Q: What does ML-r2SCAN meta-GGA give for the interface between LaSi2 and CdTe(001)?
A: The interface energy E_int is -0.60 J/m².

Task: estimate the ML-r²SCAN+rVV10 with HSE06 band edges result for Pm-3m CsBr(110) on R-3m AgInO2(01-12).
Answer: valence-band offset (CsBr minus AgInO2) -1.06 eV